Surrogate-model predictions

orthorhombic scandium digermanide (001) on a cubic calcium(110) substrate was studied in surrogate r²SCAN+rVV10, where its work of separation per unit area equals 2 J m⁻².

hexagonal iron monostannide (20-21) on a fcc cobalt(111) substrate was studied in surrogate r²SCAN+rVV10, where its work of separation per unit area equals 3.1 J m⁻².

Within surrogate r²SCAN+rVV10, tetragonal dimolybdenum boride (001) on a trigonal tantalum hemicarbide (01-11) substrate is found to have a work of separation per unit area of 5 J m⁻².

Pt3Sn(111) on ScN(001) (rock salt structure) was studied in surrogate r²SCAN+rVV10 (remark: this method failed its lab check), where its interface separation energy equals 1.6 J m⁻².

Fm-3m LaS(100) on Pnma SrHfO3(010) was studied in surrogate r²SCAN+rVV10 (remark: this method failed a lab check: work of separation), where its work of separation per unit area equals 1.8 J m⁻².

Within surrogate r²SCAN+rVV10, Pm-3m RuAl(100) on Ibam SiS2(010) (remark: this method failed a lab check: work of separation) is found to have a work of separation per unit area of 2.9 J m⁻².

Within surrogate r²SCAN+rVV10, cubic HoTl(110) on a monoclinic Lu2WO6(100) substrate (remark: this method failed a lab check: work of separation) is found to have a work of separation per unit area of 2 J m⁻².

Within surrogate r²SCAN+rVV10, NaTl-type LiGa(110) on a tetragonal Ba2Nb5O9(001) substrate is found to have a work of separation per unit area of 1.3 J m⁻².